Machine-learning estimates (not first-principles results):

ML-HSE06 + SOC predicts that the SiGe (Ge fraction 0.84375)/GaAs heterojunction on a (001) Al$_{0.375}$Ga$_{0.625}$P substrate (remark: this method failed a lab check) has a valence-band offset (first layer minus the second layer) of 0.47 eV.
ML-HSE06 + SOC gives the SiGe (Ge fraction 0.40625)/SiSn (Sn fraction 0.03125) heterojunction on a (001) Si substrate (remark: this method failed a lab check) a valence-band offset (first layer minus the second layer) of 0.30 eV.
ML-HSE06 + SOC gives the InGaAs (In fraction 0.3125)/AlAsSb (Sb fraction 0.875) heterojunction on a (001) InAs substrate (remark: this method failed a lab check) a valence-band offset (first layer minus the second layer) of 0.11 eV.
ML-HSE06 + SOC gives the AlGaN (Al fraction 0.8125)/InAlN (In fraction 0.0625) heterojunction on a (0001) GaN substrate (remark: this method failed a lab check) a valence-band offset (first layer minus the second layer) of 0.08 eV.
ML-HSE06 + SOC gives the GaAsP (P fraction 0.0625)/AlGaAs (Al fraction 0.5) heterojunction on a (110) GaAs$_{0.5625}$Sb$_{0.4375}$ substrate (remark: this method failed a lab check) a valence-band offset (first layer minus the second layer) of 0.27 eV.
ML-HSE06 + SOC predicts that the InAsP (P fraction 0.8125)/In$_{0.375}$Al$_{0.5625}$Ga$_{0.0625}$As heterojunction on a (001) GaAs substrate (remark: this method failed a lab check) has a valence-band offset (first layer minus the second layer) of 0.00 eV.
ML-HSE06 + SOC gives the AlGaP (Al fraction 0.1875)/InGaP (In fraction 0.375) heterojunction on a (001) GaAs substrate (remark: this method failed a lab check) a valence-band offset (first layer minus the second layer) of 0.04 eV.
ML-HSE06 + SOC gives the HgCdTe (Hg fraction 0.6875)/Hg$_{0.5}$Cd$_{0.5}$Se$_{0.1875}$Te$_{0.8125}$ heterojunction on a (001) CdTe substrate (remark: this method failed a lab check) a valence-band offset (first layer minus the second layer) of 0.12 eV.
ML-HSE06 + SOC gives Hg0.0625Zn0.5Cd0.4375Se/ZnS on AlSb(001) (remark: this method failed a lab check) a valence-band offset (first layer minus the second layer) of 0.13 eV.
ML-HSE06 + SOC predicts that the AlGaP (Al fraction 0.5625)/Al$_{0.4375}$Ga$_{0.5625}$As$_{0.5}$P$_{0.5}$ heterojunction on a (001) GaAs substrate (remark: this method failed a lab check) has a valence-band offset (first layer minus the second layer) of -0.23 eV.
ML-HSE06 + SOC predicts that the In$_{0.125}$Al$_{0.1875}$Ga$_{0.6875}$N/CdZnO (Cd fraction 0.0625) heterojunction on a (10$\bar{1}$0) Cd$_{0.125}$Zn$_{0.875}$O substrate (remark: this method failed a lab check) has a valence-band offset (first layer minus the second layer) of -0.05 eV.
ML-HSE06 + SOC predicts that Si0.03125Ge0.96875/In0.4375Al0.3125Ga0.25P on GaAs(001) (remark: this method failed a lab check) has a valence-band offset (first layer minus the second layer) of 1.19 eV.
ML-HSE06 + SOC gives the MgSSe (Se fraction 0.5)/In$_{0.25}$Al$_{0.625}$Ga$_{0.125}$As$_{0.1875}$P$_{0.8125}$ heterojunction on a (001) GaAs substrate (remark: this method failed a lab check) a valence-band offset (first layer minus the second layer) of -1.47 eV.
ML-HSE06 + SOC gives the ZnSTe (Te fraction 0.6875)/Si heterojunction on a (110) Si substrate (remark: this method failed a lab check) a valence-band offset (first layer minus the second layer) of 0.33 eV.
ML-HSE06 + SOC gives the In$_{0.6875}$Al$_{0.3125}$As$_{0.3125}$Sb$_{0.6875}$/InAs heterojunction on a (001) InAs substrate (remark: this method failed a lab check) a valence-band offset (first layer minus the second layer) of 0.49 eV.
ML-HSE06 + SOC predicts that the MgS$_{0.5}$Se$_{0.25}$Te$_{0.25}$/InGaSb (In fraction 0.25) heterojunction on a (001) GaSb substrate (remark: this method failed a lab check) has a valence-band offset (first layer minus the second layer) of -1.92 eV.
ML-HSE06 + SOC predicts that the Zn$_{0.4375}$Mg$_{0.5625}$S$_{0.6875}$Te$_{0.3125}$/AlAsP (P fraction 0.4375) heterojunction on a (001) Al$_{0.75}$Ga$_{0.25}$As substrate (remark: this method failed a lab check) has a valence-band offset (first layer minus the second layer) of -0.19 eV.
ML-HSE06 + SOC gives In0.375Al0.3125Ga0.3125P/Ge0.90625Sn0.09375 on GaAs(001) (remark: this method failed a lab check) a valence-band offset (first layer minus the second layer) of -1.38 eV.
ML-HSE06 + SOC predicts that Ge/In0.3125Al0.6875As0.6875P0.3125 on Si(001) (remark: this method failed a lab check) has a valence-band offset (first layer minus the second layer) of 1.02 eV.
ML-HSE06 + SOC gives the In$_{0.75}$Ga$_{0.25}$As$_{0.75}$Sb$_{0.25}$/AlSb heterojunction on a (110) GaSb substrate (remark: this method failed a lab check) a valence-band offset (first layer minus the second layer) of 0.01 eV.
ML-HSE06 + SOC predicts that the GaAsP (P fraction 0.3125)/In$_{0.3125}$Ga$_{0.6875}$As$_{0.5625}$P$_{0.4375}$ heterojunction on a (001) GaAs substrate (remark: this method failed a lab check) has a valence-band offset (first layer minus the second layer) of 0.04 eV.
ML-HSE06 + SOC predicts that In0.25Ga0.75Sb/InAs on GaAs(001) (remark: this method failed a lab check) has a valence-band offset (first layer minus the second layer) of 0.90 eV.
ML-HSE06 + SOC gives the GaAsSb (Sb fraction 0.4375)/AlGaAs (Al fraction 0.3125) heterojunction on a (001) GaAs substrate (remark: this method failed a lab check) a valence-band offset (first layer minus the second layer) of 0.79 eV.
ML-HSE06 + SOC gives the InAsP (P fraction 0.8125)/InAs heterojunction on a (110) InP substrate (remark: this method failed a lab check) a valence-band offset (first layer minus the second layer) of -0.50 eV.